Cs2 Gd1 O4 Y1 in No. 164 by ML-r2SCAN meta-GGA → vibrational free energy (50 K) 41 meV/atom
Sr2CaC6O6N6 in R-3 by ML-r2SCAN meta-GGA → vibrational free energy (50 K) 121 meV/atom
Cu1 F8 Se2 Sr1 in No. 2 by ML-r2SCAN meta-GGA → vibrational free energy (50 K) 45 meV/atom
Br1 Cs2 F6 I2 Rb1 Rh6 in No. 11 by ML-r2SCAN+rVV10 → vibrational free energy (50 K) 32 meV/atom
Al1 F5 In2 O3 Ra2 in No. 12 by ML-r2SCAN meta-GGA → vibrational free energy (50 K) 49 meV/atom
InMoF4 in C2/c by ML-r2SCAN+U → vibrational free energy (50 K) 41 meV/atom
Mg2Cd3In5Ag5Te15 in P-1 by ML-r2SCAN+rVV10 → vibrational free energy (50 K) 18 meV/atom
Cd3 Ga2 Se6 in No. 146 by ML-r2SCAN meta-GGA → vibrational free energy (50 K) 24 meV/atom
SrNi3Sb2As in P42/mmc by ML-r2SCAN meta-GGA → vibrational free energy (50 K) 24 meV/atom
Cu1 Sc1 Si1 in No. 194 by ML-r2SCAN meta-GGA → vibrational free energy (50 K) 39 meV/atom
erbium oxyselenide in No. 164 by ML-r2SCAN meta-GGA → vibrational free energy (50 K) 47 meV/atom
Sb1 Te1 in No. 164 by ML-r2SCAN+rVV10 → vibrational free energy (50 K) 15 meV/atom
zirconium nickel tin in No. 62 by ML-r2SCAN meta-GGA → vibrational free energy (50 K) 29 meV/atom
O47 Sb16 Se1 W8 in No. 1 by ML-r2SCAN meta-GGA → vibrational free energy (50 K) 63 meV/atom
N2 Te2 Zn5 in No. 12 by ML-r2SCAN meta-GGA → vibrational free energy (50 K) 38 meV/atom
B2 Ca1 O6 Sr2 in No. 12 by ML-r2SCAN meta-GGA → vibrational free energy (50 K) 85 meV/atom